A fitted model's guesses for possibly hypothetical materials

ML-DFT (r2SCAN) gives the (311) surface of BeB6C (space group C2/m) (from the bulk band edges) a valence band maximum below the vacuum level of 5.45 eV.
ML-DFT (r2SCAN) gives a (010)-oriented surface of La<sub>2</sub>AlWN<sub>5</sub> (space group P2<sub>1</sub>2<sub>1</sub>2<sub>1</sub>) (from the bulk band edges) a valence band maximum below the vacuum level of 4.77 eV.
ML-hybrid DFT (HSE06) predicts that a (010)-oriented surface of Sn<sub>2</sub>BrF<sub>3</sub> (space group Cmcm) (from the bulk band edges) has a valence band maximum below the vacuum level of 6.50 eV.
ML-hybrid DFT (HSE06) predicts that the (011) surface of GeSe2 (space group I212121) (from the bulk band edges) has a valence band maximum below the vacuum level of 6.26 eV.
ML-r2SCAN+rVV10 gives the (010) surface of GaCu2P3C6N6 (space group Immm) (from the bulk band edges) a valence band maximum below the vacuum level of 5.89 eV.
ML-DFT (r2SCAN) gives a (001)-oriented surface of FrHSO<sub>4</sub> (space group P2<sub>1</sub>/c) (from the bulk band edges) a valence band maximum below the vacuum level of 6.83 eV.
ML-hybrid DFT (HSE06) predicts that the (11-21) surface of Ca2H3I (space group P-3m1) (from the bulk band edges) has a valence band maximum below the vacuum level of 4.26 eV.
ML-hybrid DFT (HSE06) predicts that a (110)-oriented surface of CoAl<sub>2</sub>Se<sub>4</sub> (space group P-42<sub>1</sub>m) (from the bulk band edges) has a valence band maximum below the vacuum level of 6.72 eV.
ML-hybrid DFT (HSE06) predicts that the (11-1) surface of YbSbO4 (space group P2/c) (from the bulk band edges) has a valence band maximum below the vacuum level of 8.46 eV.
ML-hybrid DFT (HSE06) gives a (10-1)-oriented surface of CsLi<sub>3</sub>GeO<sub>4</sub> (space group P-1) (from the bulk band edges) a valence band maximum below the vacuum level of 5.23 eV.
ML-DFT (r2SCAN) predicts that a (013)-oriented surface of Y<sub>4</sub>O<sub>5</sub> (space group I2<sub>1</sub>2<sub>1</sub>2<sub>1</sub>) (from the bulk band edges) has a valence band maximum below the vacuum level of 3.14 eV.
ML-DFT (r2SCAN) gives the (010) surface of Ag2HgP8 (space group P21/c) (from the bulk band edges) a valence band maximum below the vacuum level of 4.91 eV.
ML-DFT (r2SCAN) gives a (10-12)-oriented surface of CaTiV<sub>2</sub>O<sub>8</sub> (space group P-3m1) (from the bulk band edges) a valence band maximum below the vacuum level of 7.91 eV.
ML-hybrid DFT (HSE06) predicts that a (211)-oriented surface of BaPdS (space group I4/mmm) (from the bulk band edges) has a valence band maximum below the vacuum level of 3.70 eV.
ML-DFT (r2SCAN) gives a (01-15)-oriented surface of Mn<sub>2</sub>GaCr<sub>3</sub>S<sub>8</sub> (space group R-3m) (from the bulk band edges) a valence band maximum below the vacuum level of 6.04 eV.
ML-DFT (r2SCAN) predicts that a (110)-oriented surface of BaZn<sub>2</sub>SiTeO<sub>9</sub> (space group Pmc2<sub>1</sub>) (from the bulk band edges) has a valence band maximum below the vacuum level of 6.33 eV.
ML-hybrid DFT (HSE06) gives a (100)-oriented surface of Ra<sub>2</sub>Sc<sub>2</sub>O<sub>5</sub> (space group Pna2<sub>1</sub>) (from the bulk band edges) a valence band maximum below the vacuum level of 4.79 eV.
ML-hybrid DFT (HSE06) predicts that a (30-31)-oriented surface of SrAgP (space group P6<sub>3</sub>/mmc) (from the bulk band edges) has a valence band maximum below the vacuum level of 2.90 eV.
ML-hybrid DFT (HSE06) predicts that a (001)-oriented surface of LaGa<sub>3</sub>O<sub>6</sub> (space group C2/c) (from the bulk band edges) has a valence band maximum below the vacuum level of 7.32 eV.
ML-DFT (r2SCAN) predicts that the (100) surface of Ag2TiS3 (space group Cmc21) (from the bulk band edges) has a valence band maximum below the vacuum level of 5.89 eV.
ML-hybrid DFT (HSE06) gives a (0001)-oriented surface of BaGeTeO<sub>6</sub> (space group P312) (from the bulk band edges) a valence band maximum below the vacuum level of 5.15 eV.
ML-DFT (r2SCAN) gives a (102)-oriented surface of BaMgSbF (space group P4/nmm) (from the bulk band edges) a valence band maximum below the vacuum level of 3.80 eV.
ML-DFT (r2SCAN) gives the (110) surface of Bi2MgO6 (space group P1) (from the bulk band edges) a valence band maximum below the vacuum level of 7.68 eV.
ML-DFT (r2SCAN) predicts that the (103) surface of Mg2TiO4 (space group P4322) (from the bulk band edges) has a valence band maximum below the vacuum level of 6.86 eV.
ML-hybrid DFT (HSE06) predicts that a (10-1)-oriented surface of Ca<sub>2</sub>SnVO<sub>6</sub> (space group P2<sub>1</sub>/c) (from the bulk band edges) has a valence band maximum below the vacuum level of 6.24 eV.
ML-hybrid DFT (HSE06) gives a (100)-oriented surface of Bi<sub>2</sub>S<sub>3</sub> (space group P2<sub>1</sub>/m) (from the bulk band edges) a valence band maximum below the vacuum level of 6.01 eV.
ML-DFT (r2SCAN) gives the (110) surface of KCuS (space group Pnma) (from the bulk band edges) a valence band maximum below the vacuum level of 3.80 eV.
ML-hybrid DFT (HSE06) gives a (100)-oriented surface of Cs<sub>3</sub>H<sub>5</sub>P<sub>4</sub>O<sub>14</sub> (space group C2/c) (from the bulk band edges) a valence band maximum below the vacuum level of 7.87 eV.
ML-DFT (r2SCAN) predicts that a (0001)-oriented surface of ZnGe<sub>2</sub>F<sub>6</sub> (space group P-3) (from the bulk band edges) has a valence band maximum below the vacuum level of 6.59 eV.
ML-hybrid DFT (HSE06) gives a (10-11)-oriented surface of TlMgH<sub>3</sub> (space group R-3m) (from the bulk band edges) a valence band maximum below the vacuum level of 5.22 eV.
ML-r2SCAN+U+rVV10 gives a (10-13)-oriented surface of MgI<sub>2</sub> (space group P-3m1) (from the bulk band edges) a valence band maximum below the vacuum level of 6.78 eV.
ML-DFT (r2SCAN) gives a (001)-oriented surface of K<sub>2</sub>Ni<sub>3</sub>Te<sub>4</sub> (space group Fddd) (from the bulk band edges) a valence band maximum below the vacuum level of 3.23 eV.